Surrogate-model predictions

compound, symmetry, system, method, migration barrier [eV]
fluorite-type calcium difluoride, -, "V_{Ca}-mediated B_{Ca} diffusion, -1 charge state", surrogate r2SCAN, 1.5
La2O3, P-3m1, "Br migration by the interstitial mechanism, hexagonal, charge -1", ML-estimated r2SCAN, 0.9
Ga2O3, C2/m, "Au migration by the interstitial mechanism, β-phase, charge +3", estimated HSE06, 1.13
tetragonal zirconium oxide, -, "interstitial cobalt (Co_{i}) diffusion, +3 charge state", ML-r2SCAN, 2.79
SnO2, P42/mnm, "In migration by the interstitial mechanism, rutile, charge +1", ML-predicted r2SCAN, 0.78
zircon-type hafnium(IV) silicate, -, "interstitial vanadium diffusion, +5 charge state", ML-estimated HSE06, 1.11
rutile germanium oxide, -, "V_{O}-mediated C_{O} diffusion, neutral", ML-r2SCAN, 2.89
3C-carborundum, -, "V_{Si}-mediated Nb_{Si} diffusion, -1 charge state", ML-estimated r2SCAN, 4.41
InGaAs2, P-4m2, "Pt migration by the interstitial mechanism, ordered zinc-blende, charge +2", ML-predicted r2SCAN, 0.79
garnet Y3Al5O12, -, "interstitial tantalum (Ta_{i}) diffusion, +1 charge state", ML-r2SCAN, 1.25
Al2O3, R-3c, "P migration by the interstitial mechanism, corundum, charge +1", ML-estimated r2SCAN, 1.84
InGaZnO4, P2/m, "vanadium migration by the interstitial mechanism, ordered crystalline, charge +2", ML-estimated r2SCAN, 1.12
ZnTe (zinc telluride), -, "interstitial carbon (C_{i}) diffusion, neutral", surrogate HSE06, 0.87
GaSb (gallium(III) antimonide), -, "interstitial lanthanum (La_{i}) diffusion, +3 charge state", ML-estimated r2SCAN, 1.35
SnO, P4/nmm, "Pd migration by the interstitial mechanism, tetragonal, charge +2", ML-r2SCAN, 0.83
tetragonal strontium titanium oxide, -, "interstitial arsenic (As_{i}) diffusion, +5 charge state", estimated r2SCAN, 2.42